Estimates from a network trained on simulations for real and hypothetical materials (not simulated directly):

We ran ML-r2SCAN with HSE06 band edges on the Zr_i defect in Sr2P2S6 in P21/c (Δμ at the growth limit of lowest defect ΔHf) (remark: further charges may be stable) and found that its defect formation energy E^f for a mid-gap Fermi level is 3.5 eV.

We ran ML-r²SCAN on Si3Ni4 in Immm and found that its estimated band gap is 0.0 eV.

We ran ML-r²SCAN on La4Cu3Co (100) in P4/mmm and found that its E_vac − EF is 3.1 eV.

When the GaP0.6875As0.3125/AlP0.375As0.625 interface, pseudomorphic on GaAs(001) is calculated with ML-HSE06+SOC (remark: this method failed a lab check), the conduction band offset (second layer relative to the first layer) is -0.3 eV.